Estimated by a model fitted to DFT

{"compound": "cubic yttrium oxide", "space_group": "Ia-3, No. 206", "system": "Liᵢ-Ta_{Y} pair", "method": "ML-HSE06", "remark": "shallow levels aren't counted", "trap depth Ec − Et (−/2−) [eV]": 0.04}
{"compound": "zinc-blende ZnSe", "space_group": "F-43m", "system": "Al on Zn's site next to interstitial C", "method": "surrogate HSE06", "remark": "shallow levels aren't counted", "donor ionization energy (+/0) [eV]": 1.13}
{"compound": "2H-tungsten diselenide", "system": "Mo_{W}-C_{Se} pair", "method": "ML-HSE06", "remark": "shallow levels aren't counted", "trap depth Ec − Et (−/2−) [eV]": 0.12}
{"compound": "alpha-Al2O3", "space_group": "R-3c", "system": "Cl on O's site next to Fe on Al's site", "method": "ML-estimated HSE06", "remark": "shallow levels aren't counted", "trap depth Ec − Et (2+/+) [eV]": 7.37}
{"compound": "HZO", "space_group": "Pc, No. 7", "system": "Na_{Zr}-Mg_{Hf} pair, long-range-ordered alloy", "method": "estimated HSE06", "remark": "shallow levels aren't counted", "trap depth Ec − Et (0/−) [eV]": 4.6}
{"compound": "α-quartz silica", "space_group": "P3₂21, No. 154", "system": "I_{O}-B_{Si} pair", "method": "estimated HSE06", "remark": "shallow levels aren't counted", "trap depth Ec − Et (0/−) [eV]": 0.31}
{"compound": "magnesium oxide", "space_group": "Fm-3m, No. 225", "system": "Clᵢ-Sr_{Mg} pair", "method": "estimated HSE06", "remark": "shallow levels aren't counted", "trap depth Ec − Et (0/−) [eV]": 2.35}
{"compound": "β-silicon nitride", "system": "interstitial vanadium atom neighboring a strontium atom occupying a silicon lattice site", "method": "ML-estimated HSE06", "remark": "shallow levels aren't counted", "trap depth Ec − Et (−/2−) [eV]": 0.71}
{"compound": "IGZO", "space_group": "P2/m, No. 10", "system": "P_{Ga}-Ga_{Zn} pair, long-range-ordered alloy", "method": "ML-estimated HSE06", "remark": "shallow levels aren't counted", "trap depth Ec − Et (3+/+) [eV]": 0.47}
{"compound": "diamond-cubic germanium", "system": "Liᵢ-Br_{Ge} pair", "method": "surrogate HSE06", "remark": "shallow levels aren't counted", "donor ionization energy (+/0) [eV]": 0.2}
{"compound": "sinoite (disilicon dinitride oxide)", "system": "Cuᵢ-Mg_{Si} pair", "method": "estimated HSE06", "remark": "shallow levels aren't counted", "trap depth Ec − Et (0/−) [eV]": 4.66}
{"compound": "c-boron nitride", "system": "Niᵢ-S_{N} pair", "method": "ML-HSE06", "remark": "shallow levels aren't counted", "trap depth Ec − Et (2+/+) [eV]": 3.73}